Estimated by a model fitted to DFT

silicon, manganese interstitial beside an arsenic atom occupying a silicon site by surrogate HSE06 -> fixed-charge binding energy (q = +1) 0.08 eV
polar orthorhombic HfO2, Be on Hf's site next to interstitial H by estimated HSE06 -> binding energy of the complex formed via Be_Hf(0) + H_i(+1) → Be_Hf–H_i(+1) 1.11 eV
θ-Al2O3, In on Al's site next to Sc on Al's site by ML-HSE06 -> binding energy evaluated at the valence band's top 0.04 eV
4H-SiC, Bi substituting for Si paired with a Mn atom at an interstitial site by ML-predicted HSE06 -> binding energy (positive if they attract) (Fermi level at the valence band's top) -1.06 eV
bixbyite In2O3 (space group Ia-3), S on O's site next to Sn on In's site by estimated HSE06 -> binding energy of the pair in charge state +7 -1.85 eV
wurtzite GaN, 1NN complex of La occupying one Ga site with the H interstitial by surrogate HSE06 -> stabilization energy of the pair in La_Ga(0) + H_i(+1) → La_Ga–H_i(+1) 0.66 eV